{"formula": "ordered Mg₀.₅Zn₀.₅ScGaO₄", "sg": "C2/c, monoclinic", "xc": "ML-r²SCANh", "remark": "without LO-TO splitting", "highest optical phonon frequency at Γ [cm-1]": 720}
{"formula": "Ba₂FeLuO₆", "sg": "Fm3̄m, cubic", "xc": "ML-r²SCAN+U", "remark": "without LO-TO splitting", "highest optical phonon frequency at Γ [cm-1]": 688}
{"formula": "Ce3HfO8", "sg": "Pm-3m", "xc": "ML-r²SCANh", "remark": "without LO-TO splitting", "highest optical phonon frequency at Γ [cm-1]": 608}
{"formula": "PtMn2", "sg": "Pnnm", "xc": "ML-DFT-r2SCAN", "remark": "without LO-TO splitting", "highest optical phonon frequency at Γ [cm-1]": 240}
{"formula": "Tb3Mn8Cd3W4", "sg": "F-43m", "xc": "ML-DFT-r2SCAN", "remark": "without LO-TO splitting", "highest optical phonon frequency at Γ [cm-1]": 286}
{"formula": "TiSnO₄", "sg": "P4̄2₁m, tetragonal", "xc": "ML-PBEsol+U", "remark": "without LO-TO splitting", "highest optical phonon frequency at Γ [cm-1]": 796}
{"formula": "CeTiO₄", "sg": "P2₁/c, monoclinic", "xc": "ML-DFT-HSE06", "remark": "without LO-TO splitting", "highest optical phonon frequency at Γ [cm-1]": 777}
{"formula": "Y₄Ru₃Zn", "sg": "P4/mmm, tetragonal", "xc": "ML-DFT-r2SCAN", "remark": "without LO-TO splitting", "highest optical phonon frequency at Γ [cm-1]": 209}
{"formula": "Mn₃OF₅", "sg": "P1, triclinic", "xc": "ML-r²SCAN+U", "remark": "without LO-TO splitting", "highest optical phonon frequency at Γ [cm-1]": 587}
{"formula": "CdSiAg₂F₈", "sg": "Pna2₁, orthorhombic", "xc": "ML-DFT-r2SCAN", "remark": "without LO-TO splitting", "highest optical phonon frequency at Γ [cm-1]": 768}
{"formula": "Li₅V₄N₈", "sg": "P1, triclinic", "xc": "ML-DFT-r2SCAN", "remark": "without LO-TO splitting", "highest optical phonon frequency at Γ [cm-1]": 936}
{"formula": "ordered TmBiTe₁.₅S₁.₅", "sg": "C2/c, monoclinic", "xc": "ML-DFT-r2SCAN", "remark": "without LO-TO splitting", "highest optical phonon frequency at Γ [cm-1]": 272}
{"formula": "RaLu₂O₄", "sg": "Cmcm, orthorhombic", "xc": "ML-PBE0", "remark": "without LO-TO splitting", "highest optical phonon frequency at Γ [cm-1]": 598}
{"formula": "Ba₄ZrMo₆", "sg": "P31c, trigonal", "xc": "ML-PBEsol+U", "remark": "without LO-TO splitting", "highest optical phonon frequency at Γ [cm-1]": 276}
{"formula": "RhNbO₄", "sg": "P4̄2₁m, tetragonal", "xc": "ML-DFT-r2SCAN", "remark": "without LO-TO splitting", "highest optical phonon frequency at Γ [cm-1]": 811}
{"formula": "Cs₆MoP₄", "sg": "P6₃mc, hexagonal", "xc": "ML-r²SCAN+rVV10", "remark": "without LO-TO splitting", "highest optical phonon frequency at Γ [cm-1]": 376}